Estimates for ideal, clean interfaces

When P6/mmm ZrB2(10-11) on P213 RhSi(100) is calculated with ML-estimated r²SCAN+rVV10, the work of separation is 3.6 J/m². We ran ML-estimated r²SCAN+rVV10 on Fm-3m ScS(100) on Pnma LaAsTe(001) (remark: this method failed a lab check: work of separation) and found that its work of separation is 0.83 J/m². We ran ML-estimated r²SCAN+rVV10 on the I4/mcm Mo5Si3(100)/Fd-3m LiGa(100) interface and found that its work of separation is 2.93 J/m². When the C2/m Pt3Si(110)/Fd-3m ZrW2(111) interface is calculated with ML-estimated r²SCAN+rVV10, the work of separation is 5.72 J/m². We ran ML-estimated r²SCAN+rVV10 on the P42/nmc HgI2(001)/Fm-3m SrSe(100) interface and found that its work of separation is 0.33 J/m². We ran ML-estimated r²SCAN+rVV10 on the P6/mmm LaZn5(11-21)/Pm-3n Mo3Ga(110) interface and found that its work of separation is 3.49 J/m². We ran ML-estimated r²SCAN+rVV10 on Cmcm CaAg(001) on P3121 IrGe4(10-11) and found that its work of separation is 1.85 J/m². When Pnma YF3(101) on P21 Te2O5(100) is calculated with ML-estimated r²SCAN+rVV10, the work of separation is 0.83 J/m². We ran ML-estimated r²SCAN+rVV10 on the Fm-3m NbN(100)/I-4 Zr3Te(100) interface and found that its work of separation is 2.5 J/m². We ran ML-estimated r²SCAN+rVV10 on Cmcm CaAg(111) on Fm-3m Al(100) and found that its work of separation is 1.79 J/m². When the P-3m1 MgO2H2(0001)/P63mc GaN(0001)A interface is calculated with ML-estimated r²SCAN+rVV10, the work of separation is 0.72 J/m². We ran ML-estimated r²SCAN+rVV10 on Na(110) deposited on TiB(210) (remark: this method has passed no lab check, and failed one on pairs that react) and found that its work of separation is 1.25 J/m². We ran ML-estimated r²SCAN+rVV10 on the Pm-3m KMgH3(100)/F-43m VFeSb(110) interface and found that its work of separation is 0.85 J/m². When the P63/mcm Y5Si3(10-10)/I4/mmm MoSi2(101) interface is calculated with ML-estimated r²SCAN+rVV10, the work of separation is 3.41 J/m². When P63/mmc Ta2GaC(0001) on P6/mmm VB2(10-11) is calculated with ML-estimated r²SCAN+rVV10, the work of separation is 5.11 J/m². When Os(0001) deposited on La2O3(0001) is calculated with ML-estimated r²SCAN+rVV10 (remark: this method failed a lab check: a work of adhesion's change between two substrates), the work of separation is 1.19 J/m².